Surrogate-model predictions

According to ML-r2SCAN, Ru migration by the interstitial mechanism in GaN in P63mc (wurtzite, charge +3) has a kinetic barrier to long-range diffusion of 2.06 eV.